# Output of a DFT surrogate for real and hypothetical materials

When Al2WO6 (P-31m) is calculated with ML-r²SCAN+U, the modulus of rigidity (G) is 180 GPa.
We ran ML-r²SCAN+rVV10 on amorphous P0.77Hf0.23O2.385 (remark: a learned potential made the glass) and found that its formation energy E_f is -2.6 eV atom⁻¹.